Surrogate-model predictions

estimated HSE06 run on β-Si3N4, nearest-neighbor pair of a Mg atom occupying a Si site and C in place of one Si atom finished: binding energy for C_Si(0) + Mg_Si(-1) → C_Si–Mg_Si(-1) = 1.2 eV
ML-HSE06 run on HfZrO4 (Pc), nearest-neighbour configuration of the Mn_Hf substitutional defect and the Y_Hf substitutional defect, an ordered alloy finished: reaction energy gain for Mn_Hf(+1) + Y_Hf(0) → Mn_Hf–Y_Hf(+1) = 0.43 eV
ML-predicted HSE06 run on 2H-MoS2 (P63/mmc), complex of S at a site normally held by Mo and Si occupying one S site at nearest-neighbour separation finished: binding energy for S_Mo(0) + Si_S(-1) → S_Mo–Si_S(-1) = 1.34 eV
ML-predicted HSE06 run on Si2N2O (Cmc21), C on Si's site next to Ta on Si's site finished: binding energy evaluated at the conduction band's bottom = 0.56 eV